However they are worded, all statements below give machine-learned estimates of the named method's results, not calculations or measurements. Some random noise has been added.

Note on the Fe-Pt pair (Fe_Si–Ptᵢ) in diamond cubic silicon (Fd3̄m, cubic): binding energy of the complex (positive if bound) for neutral defects with surrogate HSE06 is 1.80 eV.
System: a pair made of a molybdenum substitutional and vanadium at an interstitial site in α-Ge; functional: surrogate HSE06; pairing energy for neutral defects (positive if bound): about 2.17 eV.
Within surrogate HSE06, the binding energy E_b (positive if bound) for neutral pair from neutral constituents for Zr on Si's site next to interstitial Zr in diamond cubic Si (Fd-3m) comes to about 1.3 eV.
For the complex binding energy (neutral defects, energy released on pairing) of the Be-Ni pair (BeSi–NiSi) in diamond cubic Si (Fd-3m, #227), surrogate HSE06 yields about -0.06 eV.
In the case of the Ca-Co pair (Ca_Si–Co_i) in diamond cubic elemental silicon, the binding energy Eb (energy released on pairing) for neutral pair from neutral constituents from surrogate HSE06 is 2.8 eV.
